{"compound": "Ge7Sn channel with a Nb2Ti2Se9 dielectric", "method": "ML-r²SCAN with hybrid band edges", "remark": "a learned potential made the glass; this method failed a lab check", "electron barrier [eV]": 1.46}
{"compound": "4H-SiC channel with a Tm0.8Y0.2O1.5 dielectric", "method": "ML-r²SCAN with hybrid band edges", "remark": "a learned potential made the glass; this method failed a lab check; 4f levels left out", "electron barrier [eV]": -0.06}
{"compound": "GaN channel with a Lu0.7Hf0.3O1.2N0.3 dielectric", "method": "ML-r²SCAN with hybrid band edges", "remark": "a learned potential made the glass; this method failed a lab check", "electron barrier [eV]": 1.25}
{"compound": "In2AsP channel with a SiO2 dielectric", "method": "ML-r²SCAN with hybrid band edges", "remark": "a learned potential made the glass; this method failed a lab check", "electron barrier [eV]": 4.77}
{"compound": "Si channel with a Nb0.7Dy0.3O2.2 dielectric", "method": "ML-r²SCAN with hybrid band edges", "remark": "a learned potential made the glass; this method failed a lab check; 4f levels left out", "electron barrier [eV]": 0.40}
{"compound": "amorphous Ti0.9Zn0.1O1.38N0.35 on GaN", "method": "ML-r²SCAN with hybrid band edges", "remark": "a learned potential made the glass; this method failed a lab check", "electron barrier [eV]": 0.27}
{"compound": "InGaAs2 channel with a Tm2O3 dielectric", "method": "ML-r²SCAN with hybrid band edges", "remark": "a learned potential made the glass; this method failed a lab check; 4f levels left out", "electron barrier [eV]": 2.58}
{"compound": "WS2 monolayer channel with a Nb0.8Ge0.2O1.75P0.44 dielectric", "method": "ML-r²SCAN with hybrid band edges", "remark": "a learned potential made the glass; this method failed a lab check", "electron barrier [eV]": 0.51}
{"compound": "MoS2 monolayer channel with a Si0.6Mg0.4O1.16As0.29 dielectric", "method": "ML-r²SCAN with hybrid band edges", "remark": "a learned potential made the glass; this method failed a lab check", "electron barrier [eV]": 2.58}
{"compound": "InP channel with a Ga0.7Sc0.3O1.5 dielectric", "method": "ML-r²SCAN with hybrid band edges", "remark": "a learned potential made the glass; this method failed a lab check", "electron barrier [eV]": 1.22}
{"compound": "GaN channel with an Al0.9La0.1O0.91N0.39 dielectric", "method": "ML-r²SCAN with hybrid band edges", "remark": "a learned potential made the glass; this method failed a lab check", "electron barrier [eV]": 1.95}
{"compound": "MoS2 monolayer channel with a Si0.8P0.2O1.8N0.2 dielectric", "method": "ML-r²SCAN with hybrid band edges", "remark": "a learned potential made the glass; this method failed a lab check", "electron barrier [eV]": 3.03}
{"compound": "GaN channel with a Sr0.7Zn0.3O dielectric", "method": "ML-r²SCAN with hybrid band edges", "remark": "a learned potential made the glass; this method failed a lab check", "electron barrier [eV]": 0.78}
{"compound": "4H-SiC channel with a CaO dielectric", "method": "ML-r²SCAN with hybrid band edges", "remark": "a learned potential made the glass; this method failed a lab check", "electron barrier [eV]": -0.60}
{"compound": "amorphous Ti0.9Lu0.1O1.95 on InAs", "method": "ML-r²SCAN with hybrid band edges", "remark": "a learned potential made the glass; this method failed a lab check", "electron barrier [eV]": 2.01}
{"compound": "GaN channel with a Ti0.6Ga0.4O1.31N0.33 dielectric", "method": "ML-r²SCAN with hybrid band edges", "remark": "a learned potential made the glass; this method failed a lab check", "electron barrier [eV]": 0.67}
{"compound": "MoS2 monolayer channel with a Si0.9Sc0.1O1.42N0.35 dielectric", "method": "ML-r²SCAN with hybrid band edges", "remark": "a learned potential made the glass; this method failed a lab check", "electron barrier [eV]": 2.77}
{"compound": "4H-SiC channel with a Mg0.6Zr0.4O1.4 dielectric", "method": "ML-r²SCAN with hybrid band edges", "remark": "a learned potential made the glass; this method failed a lab check", "electron barrier [eV]": 0.46}
{"compound": "InP channel with a Hf2In2O7 dielectric", "method": "ML-r²SCAN with hybrid band edges", "remark": "a learned potential made the glass; this method failed a lab check", "electron barrier [eV]": 0.79}
{"compound": "MoS2 monolayer channel with a Sc0.5Ge0.5O1.5N0.17 dielectric", "method": "ML-r²SCAN with hybrid band edges", "remark": "a learned potential made the glass; this method failed a lab check", "electron barrier [eV]": 1.62}
{"compound": "InGaSb2 channel with a TiZrO4 dielectric", "method": "ML-r²SCAN with hybrid band edges", "remark": "a learned potential made the glass; this method failed a lab check", "electron barrier [eV]": 1.77}
{"compound": "MoTe2 monolayer channel with a Sc0.8Zr0.2O1.6 dielectric", "method": "ML-r²SCAN with hybrid band edges", "remark": "a learned potential made the glass; this method failed a lab check", "electron barrier [eV]": 2.13}
{"compound": "4H-SiC channel with a Hf0.6Sm0.4O1.8 dielectric", "method": "ML-r²SCAN with hybrid band edges", "remark": "a learned potential made the glass; this method failed a lab check; 4f levels left out", "electron barrier [eV]": 0.50}
{"compound": "GaN channel with a Zn0.9B0.1O1.05 dielectric", "method": "ML-r²SCAN with hybrid band edges", "remark": "a learned potential made the glass; this method failed a lab check", "electron barrier [eV]": -0.25}
{"compound": "4H-SiC channel with an Al2Be2O5 dielectric", "method": "ML-r²SCAN with hybrid band edges", "remark": "a learned potential made the glass; this method failed a lab check", "electron barrier [eV]": 1.42}
{"compound": "amorphous Ga0.6P0.4O1.9 on GaN", "method": "ML-r²SCAN with hybrid band edges", "remark": "a learned potential made the glass; this method failed a lab check", "electron barrier [eV]": 2.24}
{"compound": "amorphous Ga0.7La0.3O1.5 on monolayer WSe2", "method": "ML-r²SCAN with hybrid band edges", "remark": "a learned potential made the glass; this method failed a lab check", "electron barrier [eV]": 0.90}
{"compound": "GaN channel with a SiO1.45N0.36 dielectric", "method": "ML-r²SCAN with hybrid band edges", "remark": "a learned potential made the glass; this method failed a lab check", "electron barrier [eV]": 3.58}
{"compound": "amorphous Ca0.7Ga0.3O1.15 on GaN", "method": "ML-r²SCAN with hybrid band edges", "remark": "a learned potential made the glass; this method failed a lab check", "electron barrier [eV]": 1.01}
{"compound": "Si channel with a BeTiO3 dielectric", "method": "ML-r²SCAN with hybrid band edges", "remark": "a learned potential made the glass; this method failed a lab check", "electron barrier [eV]": 0.40}
{"compound": "MoTe2 monolayer channel with a P0.8La0.2O2.3 dielectric", "method": "ML-r²SCAN with hybrid band edges", "remark": "a learned potential made the glass; this method failed a lab check", "electron barrier [eV]": 2.73}
{"compound": "Si channel with a Sn0.6Ta0.4O2.2 dielectric", "method": "ML-r²SCAN with hybrid band edges", "remark": "a learned potential made the glass; this method failed a lab check", "electron barrier [eV]": -0.20}